Estimates from a network trained on simulations for real and hypothetical materials

Within ML-r2SCAN+rVV10, melt-quenched amorphous Zr0.64Si0.26Sc0.1O1.467N0.322 (remark: a learned potential made the glass) is found to have a density of 4.7 g/cm³.
Within ML-r2SCAN+rVV10, melt-quenched amorphous 28.1La2O3-56.1ZrO2-15.8Lu2O3 (mol%) (remark: a learned potential made the glass) is found to have a density of 6.5 g/cm³.
melt-quenched amorphous Al0.64Sr0.22Si0.14O0.792N0.445 was studied in ML-r2SCAN+rVV10 (remark: a learned potential made the glass), where its density equals 3.4 g/cm³.
Within ML-r2SCAN meta-GGA, a-Co89Zr7B4 (remark: a learned potential made the glass) is found to have a density of 8.6 g/cm³.
Within ML-r2SCAN+rVV10, melt-quenched amorphous 80.2B2O3-19.8BaO (mol%) (remark: a learned potential made the glass) is found to have a density of 2.6 g/cm³.
a-Ge33Zr60In7 was studied in ML-r2SCAN+rVV10 (remark: a learned potential made the glass), where its density equals 6.6 g/cm³.
Within ML-r2SCAN+rVV10, amorphous Hf78As15W7 oxide (remark: a learned potential made the glass) is found to have a density of 8.2 g/cm³.
amorphous Ge25Sb23Sn12Se40 was studied in ML-r2SCAN+rVV10 (remark: a learned potential made the glass), where its density equals 5.4 g/cm³.
melt-quenched amorphous 64.9HfO2-25.7La2O3-9.5Y2O3 (mol%) was studied in ML-r2SCAN+rVV10 (remark: a learned potential made the glass), where its density equals 7.5 g/cm³.
Within ML-r2SCAN+rVV10, melt-quenched amorphous 61SiO2-19ZrO2-12GeO2-8MgO (mol%) (remark: a learned potential made the glass) is found to have a density of 3.0 g/cm³.
melt-quenched amorphous 28.6Nb2O5-21.8Al2O3-30.1TiO2-19.5SiO2 (mol%) was studied in ML-r2SCAN+rVV10 (remark: a learned potential made the glass), where its density equals 3.8 g/cm³.
melt-quenched amorphous 21.2In2O3-36.4SnO2-31.5ZnO-10.9HfO2 (mol%) was studied in ML-r2SCAN+rVV10 (remark: a learned potential made the glass), where its density equals 6.8 g/cm³.
Within ML-r2SCAN+rVV10, melt-quenched amorphous Zn23Sb77 (remark: a learned potential made the glass) is found to have a density of 6.1 g/cm³.
melt-quenched amorphous 63TiO2-32HfO2-5BaO (mol%) was studied in ML-r2SCAN+rVV10 (remark: a learned potential made the glass), where its density equals 5.9 g/cm³.
Within ML-r2SCAN+rVV10, melt-quenched amorphous 88ZnO-12SiO2 (mol%) (remark: a learned potential made the glass) is found to have a density of 5.1 g/cm³.
melt-quenched amorphous 27.9Al2O3-52.9BaO-19.1La2O3 (mol%) was studied in ML-r2SCAN+rVV10 (remark: a learned potential made the glass), where its density equals 5.0 g/cm³.
Within ML-r2SCAN+rVV10, melt-quenched amorphous Sb51As17Te32 (remark: a learned potential made the glass) is found to have a density of 5.9 g/cm³.
melt-quenched amorphous 35.1Nb2O5-41.9SiO2-23ZrO2 (mol%) was studied in ML-r2SCAN+rVV10 (remark: a learned potential made the glass), where its density equals 3.8 g/cm³.
Within ML-r2SCAN+rVV10, melt-quenched amorphous Si46Te51Se3 (remark: a learned potential made the glass) is found to have a density of 4.1 g/cm³.
melt-quenched amorphous Ge11Si13Sb6Te70 was studied in ML-r2SCAN+rVV10 (remark: a learned potential made the glass), where its density equals 5.1 g/cm³.
melt-quenched amorphous 87.6SrO-12.4Ga2O3 (mol%) was studied in ML-r2SCAN+rVV10 (remark: a learned potential made the glass), where its density equals 4.6 g/cm³.
Within ML-r2SCAN+rVV10, melt-quenched amorphous 38TiO2-37HfO2-25ZrO2 (mol%) (remark: a learned potential made the glass) is found to have a density of 6.5 g/cm³.
amorphous La40Si40Ca20 oxide was studied in ML-r2SCAN+rVV10 (remark: a learned potential made the glass), where its density equals 4.4 g/cm³.
melt-quenched amorphous 65.8HfO2-17.4Y2O3-16.8La2O3 (mol%) was studied in ML-r2SCAN+rVV10 (remark: a learned potential made the glass), where its density equals 7.5 g/cm³.
Within ML-r2SCAN+rVV10, melt-quenched amorphous 62.6Ta2O5-26HfO2-11.4TiO2 (mol%) (remark: a learned potential made the glass) is found to have a density of 7.6 g/cm³.
melt-quenched amorphous 33.3B2O3-45SiO2-21.7Al2O3 (mol%) was studied in ML-r2SCAN+rVV10 (remark: a learned potential made the glass), where its density equals 2.2 g/cm³.
Within ML-r2SCAN+rVV10, melt-quenched amorphous 73TiO2-27ZrO2 (mol%) (remark: a learned potential made the glass) is found to have a density of 4.4 g/cm³.
amorphous Si57Y27Li16 oxide was studied in ML-r2SCAN+rVV10 (remark: a learned potential made the glass), where its density equals 3.2 g/cm³.
Within ML-r2SCAN+rVV10, melt-quenched amorphous 55In2O3-45ZnO (mol%) (remark: a learned potential made the glass) is found to have a density of 6.6 g/cm³.
melt-quenched amorphous 32.8La2O3-19.8Ta2O5-29ZrO2-18.3GeO2 (mol%) was studied in ML-r2SCAN+rVV10 (remark: a learned potential made the glass), where its density equals 6.5 g/cm³.
Within ML-r2SCAN+rVV10, amorphous Se78P12La10 oxide (remark: a learned potential made the glass) is found to have a density of 4.2 g/cm³.
amorphous Sn47Zn35In18 oxide was studied in ML-r2SCAN+rVV10 (remark: a learned potential made the glass), where its density equals 6.4 g/cm³.